Read every value below as a machine-learned estimate of what the stated method would give, not as a calculation or measurement. Some random noise has been added.

As for the Na(110)/Ti-ended Mn5Si3-type Ti5Si3(10-11) boundary decorated with 1.40 ML of C (remark: not checked against measurements), the work of separation after relaxation with estimated r2SCAN comes out at 1.18 J/m2.
Evaluating the interface segregation energy (referenced to the dopant inside the semiconductor, negative if the best interface site attracts it) for Se on a host lattice site at the interface between Pt and Si(110) (remark: an idealized interface) with estimated r2SCAN gives about -1.9 eV.
At the estimated r2SCAN level, the segregation energy for S on a host lattice site at the Ge(110) face beneath a layer of Ca2In (remark: an idealized interface) is -3.8 eV.
With estimated r2SCAN, the dopant segregation energy (positive if the dopant prefers the semiconductor interior to every interface site) for one Ga atom in place of a host Si atom at the interface of NiP3 on Si(110) (remark: an idealized interface) is -0.8 eV.
The relaxed interfacial work of separation for an overlayer of Au(111) on rutile-type RuO2(110) with 1/2 ML of Cr at the buried interface (remark: not checked against measurements), according to estimated r2SCAN, is 0.9 J/m².
System: the amorphous Y0.8Sr0.2O1.4/Si(001) heterointerface hosting a substitutional Mg atom (remark: an idealized interface; a learned potential made the glass); functional: estimated r2SCAN; segregation energy (negative when the best interface site is more stable than a site inside the semiconductor): about -1.1 eV.
This section concerns Ni(001) bonded to SrF2(111) (fluorite structure) with C at 12.5 atoms per nm² in between (remark: this method failed a lab check: a work of adhesion's change between two substrates), whose interfacial work of separation in estimated r2SCAN+rVV10 is about 0.34 J/m2.
For interstitial N at the interface of Ca5Ge3 (relaxed from COD 1525750) on SiGe(110) (remark: an idealized interface), the estimated r2SCAN best-site segregation energy (interface minus semiconductor interior) is about -2.4 eV.
